Estimates from a network trained on simulations for possibly hypothetical materials (not simulated directly):

Compound & Symmetry & System & Theory & Remark & Result \\
\hline
HfGa & Pmma, no. 51 & migration of the Ga vacancy, path: the easiest & ML-r²SCAN on a learned potential's paths & - & migration barrier 0.64 eV \\
La$_{2}$O$_{3}$(110) [Ia-3]/CaS(100) [Fm-3m] junction & - & - & ML-r²SCAN+rVV10 with HSE06 band edges & - & valence offset (film less substrate) -1.33 eV \\
amorphous Si78C15H7 at 2.420 g/cm³ & - & - & ML-r2SCAN meta-GGA & a learned potential made the glass & static dielectric constant 17.2 \\
VZn$_{3}$ in contact with Si(001) & - & - & ML-r2SCAN meta-GGA & - & interface energy 0.99 J/m² \\